# Predictions of a model fitted to DFT for real and hypothetical materials (not simulated directly)

Calculations on Pd2Au5 (C2/c) with ML-r²SCAN yield a bulk resistivity at room temperature of 4.4 uOhm cm.
Calculations on Ti7InCu16Bi8 (P-421m) with ML-r²SCAN yield a bulk resistivity at room temperature of 67 uOhm cm.
Calculations on Sc8TiN6 (R-3) with ML-r²SCAN yield a bulk resistivity at room temperature of 26 uOhm cm.
Calculations on NdPd5Ag2 (I4/mmm) with ML-GGA-PBEsol yield a bulk resistivity at room temperature of 10 uOhm cm.